Approximate values: calculated results with some random noise added.

For N on S's site next to Ta on Mo's site in 2H-MoS2 (P63/mmc), the approximate DFT-r2SCAN E_bind (isolated defects minus complex) for N_S^- + Ta_Mo^- → (N_S-Ta_Mo)^2- is -0.1 eV.
For the Co(Br) alloy at 550 K, approximate DFT-r2SCAN gives the solute segregation energy at the strongest trapping site as -1.7 eV.
The approximate DFT-r2SCAN migration barrier Em in the [0 0 1] direction for interstitial iron diffusion in β-Si3N4 (P63/m, no. 176, charge state 0, unpaired electrons: 2) is about 0.44 eV.
Note that the approximate PBE0 (2+/+) CTL above the VBM for N on O's site next to N on O's site in rhombohedral LaAlO3 (R-3c) is about 3.2 eV.
The approximate DFT-HSE06 data give the (5+/3+) CTL above the VBM for a N_O-Sr_Zr pair in monoclinic ZrO2 (P21/c, no. 14) (remark: N_O–Sr_Zr(+5) may not be converged) as 0.13 eV.
This section concerns Sn on Si's site next to interstitial H in alpha-quartz SiO2 (P3221), whose E_bind (isolated defects minus complex) for neutral defects in approximate DFT-HSE06 is 1.85 eV.
With exchange and correlation described by approximate DFT-r2SCAN, the migration barrier for 3D diffusion for diffusion of nickel-site germanium via nickel vacancies in Ni is 0.76 eV.
Density functional theory with approximate PBE0 puts the (-/3-) CTL above the VBM for a Mg_Hf-H_i pair in ordered Hf0.5Zr0.5O2 (Pc, no. 7, an ordered alloy) at 4.64 eV.
At the approximate HSE06 + spin-orbit coupling (Ansatz) level, the ΔΦBn for the boron dopant replacing silicon at site 1 of atomic plane 3 (coordinated by 4 Si) at the interface between silicon and amorphous Ti0.50Si0.50, sample 23 is about 0.59 eV.
Checked the approximate DFT-r2SCAN migration barrier for 3D diffusion for interstitial argon diffusion in zinc blende BAs (F-43m, no. 216, charge state 0) and got about 2.3 eV.
Modelling substitutional Sn on Ge or Si sites at the Si0.5Ge0.5/Si(111) interface (1.95×10¹⁴ per cm²) (remark: the alloy is an ordered stand-in) with approximate DFT-HSE06, one finds that the ΔE_seg (Si0.5Ge0.5 bulk → interface) is about -0.06 eV.
Going by approximate HSE06 + spin-orbit coupling, the valence band offset Ev(first layer) − Ev(second layer) for Hg0.1875Cd0.8125S/Cd0.4375Mg0.5625S0.375Se0.625 (substrate: InP(001)) should be 0.21 eV.
The valence band offset Ev(film) − Ev(substrate) that approximate r2SCAN+rVV10 with HSE06 band edges assigns to R-3c InF3(10-11) on I-42d CuBS2(101) is about -5.28 eV.
The approximate DFT-r2SCAN number for the E_bind (isolated defects minus complex) for Be_Al^- + v_Al^- → (Be_Al-v_Al)^2- of a Be_Al-v_Al pair in AlAs (remark: Be_Al–v_Al can rearrange into a lower defect; v_Al can rearrange into a lower defect) is 0.22 eV.
Q: What is the approximate DFT-r2SCAN solute segregation energy at the strongest trapping site for the W(As) alloy at 550 K? A: -2.6 eV.
The migration barrier for 3D diffusion for interstitial antimony diffusion in bixbyite Sc2O3 (Ia-3, no. 206, charge state +1), according to approximate DFT-r2SCAN, is about 2.46 eV.
